Estimates for ideal, clean interfaces

| Formula | Method | Remark | Result |
|---|---|---|---|
| W(110) deposited on Li2SiO3(100) | ML-r²SCAN+rVV10 | this method failed a lab check: a work of adhesion's change between two substrates | reversible work per unit area to separate the interface into two free surfaces 0.77 J/m^2 |
| TaGe2(0001) (P6222) on TiAl(101) (P4/mmm) | ML-r²SCAN+rVV10 | - | work per unit area to separate the interface into two free surfaces 3.96 J/m^2 |
| P3121 GeO2(01-11) on R-3c GaF3(10-14) | ML-r²SCAN+rVV10 | - | work per unit area to separate the interface into two free surfaces 1.36 J/m^2 |
| HfSi2(010) (Cmcm) on WC(10-10) (P-6m2) | ML-r²SCAN+rVV10 | - | work per unit area to separate the interface into two free surfaces 4.09 J/m^2 |
| SrMg2Bi2(10-11) (P-3m1) on Er2O2Se(01-11) (P-3m1) | ML-r²SCAN+rVV10 | - | work per unit area to separate the interface into two free surfaces 0.74 J/m^2 |
| I4/mmm Gd2BiO2(001) on R-3m PtCoO2(01-12) | ML-r²SCAN+rVV10 | - | work per unit area to separate the interface into two free surfaces 3.42 J/m^2 |
| HfW2(100) (Fd-3m) on ZnAl2Se4(100) (I-4) | ML-r²SCAN+rVV10 | this method failed a lab check: work of separation | work per unit area to separate the interface into two free surfaces 2.71 J/m^2 |
| CrO2(101) (P42/mnm) on MgGeN2(100) (Pna21) | ML-r²SCAN+rVV10 | this method failed a lab check: work of separation | work per unit area to separate the interface into two free surfaces 2 J/m^2 |
| Pnma NiGe(001) on Fm-3m Co(100) | ML-r²SCAN+rVV10 | - | work per unit area to separate the interface into two free surfaces 3.46 J/m^2 |
| Ta2Te3(20-1) (C2/m) on KYS2(0001) (R-3m) | ML-r²SCAN+rVV10 | this method failed a lab check: work of separation | work per unit area to separate the interface into two free surfaces 0.29 J/m^2 |
| Fm-3m ScS(100) on Pa-3 MgSe2(110) | ML-r²SCAN+rVV10 | this method failed a lab check: work of separation | work per unit area to separate the interface into two free surfaces 1.6 J/m^2 |
| InTe(111) (Fm-3m) on CrB(021) (Cmcm) | ML-r²SCAN+rVV10 | - | work per unit area to separate the interface into two free surfaces 2.47 J/m^2 |
| MoP(10-11) (P-6m2) on PtSi(011) (Pnma) | ML-r²SCAN+rVV10 | - | work per unit area to separate the interface into two free surfaces 2.74 J/m^2 |
| FeSi(110) (P213) on MgI2(01-11) (P-3m1) | ML-r²SCAN+rVV10 | - | work per unit area to separate the interface into two free surfaces 0.45 J/m^2 |
| Tl(0001) deposited on YF3(111) | ML-r²SCAN+rVV10 | this method failed a lab check: a work of adhesion's change between two substrates | reversible work per unit area to separate the interface into two free surfaces 0.37 J/m^2 |
| ZrTe2(0001) (P-3m1) on CeO2(111) (Fm-3m) | ML-r²SCAN+rVV10 | this method failed a lab check: work of separation | work per unit area to separate the interface into two free surfaces 0.45 J/m^2 |